Bi4Pt3 in C2/m was studied in ML-r²SCAN, where its plasma frequency equals 5.1 eV. Fm-3m CaO(100) on I-42d MgGeP2(110) was studied in ML-r2SCAN+rVV10 (remark: this method failed a lab check), where its work of separation equals 0.7 J/m². CrAuS2 in Pbcn (temp. 300 K) was studied in ML-r2SCAN+rVV10, where its isotopically pure lattice thermal conductivity equals 17 W/(m K). Within ML-r2SCAN+rVV10, BNOF4 in C2/m is found to have a shear modulus of 9 GPa. Within ML-PBEsol, Re5Cr3Mn2Ti5C5 in R-3m is found to have an energy of formation of -0.4 eV per atom. Within ML-rev-vdW-DF2, RuS2 (ruthenium disulphide) in P-3m1 is found to have an energy of formation of -0.4 eV per atom. The Mg_Cu defect in CuSi2P3 in Cc (under the most favorable growth conditions for the defect) was studied in ML-r2SCAN with HSE06 band edges (remark: further charges may be stable), where its formation energy with Fermi level in mid gap equals 0.7 eV. MgBa2SiGe2 in Pnma was studied in ML-r²SCAN, where its electronic permittivity by r2SCAN equals 17.